Rough figures, taken from calculations and perturbed at random

formula; space group; case; method; remark; result
ZnTe; F-43m; N on Te's site next to a vacancy of Zn; approximate HSE06 hybrid DFT; N_Te–v_Zn can rearrange into a lower defect; (0/-1) charge transition level below the CBM 2.08 eV
zinc-blende CdTe; F-43m; Cl on Te's site next to a vacancy of Te; approximate HSE06 hybrid DFT; the host may rearrange around Cl_Te–v_Te(+1); (+3/+1) charge transition level above the VBM 0.39 eV
zinc-blende SiGe; F-43m; Sb on Si's site next to a vacancy of Si, an ordered alloy; approximate HSE06 hybrid DFT; "Sb_Si–v_Si(-1) can rearrange into a lower defect; Sb_Si–v_Si(-2) can rearrange into a lower defect; Sb_Si–v_Si can rearrange into a lower defect"; (-1/-2) charge transition level above the VBM 0.6 eV
bixbyite indium oxide; -; In-site Sn adjacent to In-site Zn; approximate HSE06 hybrid DFT; -; binding energy E_b (Sn_In⁺¹ + Zn_In⁰ -> (Sn_In–Zn_In)⁺¹, energy cost of separating the pair) -0.56 eV
wurtzite aluminum nitride; -; N-site S adjacent to a N monovacancy; approximate HSE06 hybrid DFT; -; binding energy E_b (S_N⁰ + V_N⁻¹ -> (S_N–V_N)⁻¹, energy cost of separating the pair) 1.76 eV
α-quartz silica; -; O-site C adjacent to Si-site P; approximate HSE06 hybrid DFT; -; binding energy E_b (C_O⁻¹ + P_Si⁺¹ -> (C_O–P_Si)⁰, energy cost of separating the pair) 2.4 eV
4H-silicon carbide; -; Si-site P adjacent to Si-site Ti; approximate HSE06 hybrid DFT; -; (+1/0) charge transition level above the VBM 2.68 eV
HfZrO₄ (HZO); Pc, #7; Hf-site Si adjacent to Hf-site W, compositionally ordered alloy; approximate HSE06 hybrid DFT; some electrons of Si_Hf–W_Hf(-3) may be the host's own; (-1/-3) charge transition level above the VBM 5.4 eV
diamond-cubic Ge; Fd-3m; As on Ge's site next to interstitial F; approximate HSE06 hybrid DFT; -; binding energy E_b (As_Ge⁺¹ + Fᵢ⁻¹ -> (As_Ge–Fᵢ)⁰, energy cost of separating the pair) 0.36 eV
monoclinic hafnium oxide; P2₁/c, #14; Hf-site Si adjacent to a Hf monovacancy; approximate HSE06 hybrid DFT; "Si_Hf–v_Hf(-4) may not be converged; Si_Hf–v_Hf can rearrange into a lower defect; v_Hf(-4) may not be converged"; binding energy E_b (Si_Hf⁰ + V_Hf⁻⁴ -> (Si_Hf–V_Hf)⁻⁴, energy cost of separating the pair) 2.17 eV
rutile titanium dioxide; P4₂/mnm, #136; migration of the B interstitial, triply positive; approximate r2SCAN meta-GGA; -; E_mig along [0 0 1] 0.4 eV
antiferrodistortive strontium titanate; -; Sr-site La adjacent to a Ti monovacancy; approximate HSE06 hybrid DFT; "sensitive to the host's soft mode; the perfect host can distort, which the reference lacks; La_Sr–v_Ti can rearrange into a lower defect; v_Ti can rearrange into a lower defect"; binding energy E_b (La_Sr⁺¹ + V_Ti⁻⁴ -> (La_Sr–V_Ti)⁻³, energy cost of separating the pair) -0.17 eV
diamond cubic silicon; -; O interstitial adjacent to the O interstitial; approximate HSE06 hybrid DFT; -; binding energy E_b (neutral pair from neutral constituents, energy cost of separating the pair) 0.34 eV
hcp ruthenium; P6₃/mmc, #194; migration of the O interstitial; approximate r2SCAN meta-GGA; -; E_mig along [0 0 1] 1.23 eV
zinc-blende gallium arsenide; -; Ga antisite on the As site adjacent to As-site S; approximate HSE06 hybrid DFT; -; (0/-1) charge transition level above the VBM 0.42 eV
α-tin monoxide; -; Sn-site Ga adjacent to a Sn monovacancy; approximate HSE06 hybrid DFT; -; binding energy E_b (neutral pair from neutral constituents, energy cost of separating the pair) 0.79 eV